Estimates for ideal, clean interfaces

ML-estimated r²SCAN+rVV10 predicts that P63/mmc SrCuAs(10-10) on R-3m TlBiS2(10-14) has a work of separation of 1.09 J/m².

ML-estimated r²SCAN+rVV10 predicts that F-43m GaP(100) on Fm-3m LiBr(100) has a work of separation of 0.53 J/m².

ML-estimated r²SCAN+rVV10 gives Pm-3m TbMg(110) on Ibam SiS2(110) (remark: this method failed a lab check: work of separation) a work of separation of 1.4 J/m².

ML-estimated r²SCAN+rVV10 predicts that InGaAs2 (001) [zincblende (100)]/Ag3PO4 (100) has a work of separation of 1.44 J/m².

ML-estimated r²SCAN+rVV10 gives P213 CoSi(110) on P63/mmc Tm(0001) a work of separation of 3.85 J/m².

ML-estimated r²SCAN+rVV10 predicts that V3Ge (100)/Ge (111) (remark: this method failed a lab check: work of separation) has a work of separation of 2.87 J/m².

ML-estimated r²SCAN+rVV10 gives Ta2N (0001)/NdCd (111) a work of separation of 3.47 J/m².

ML-estimated r²SCAN+rVV10 gives Pnnm CuSe2(101) on Pbcn FeAl3Si2(001) a work of separation of 2.49 J/m².

ML-estimated r²SCAN+rVV10 predicts that TbZn (110)/cubic C (110) (remark: this method failed a lab check: work of separation) has a work of separation of 3.95 J/m².

ML-estimated r²SCAN+rVV10 predicts that TiN (100)/Ba3In2O6 (001) (remark: this method failed a lab check: work of separation) has a work of separation of 1.41 J/m².

ML-estimated r²SCAN+rVV10 predicts that PtSb (10-11)/Pd13Te3 (100) has a work of separation of 2.59 J/m².

ML-estimated r²SCAN+rVV10 gives Ag2ZnSiS4 (010)/hexagonal ZnS (10-10) a work of separation of 0.59 J/m².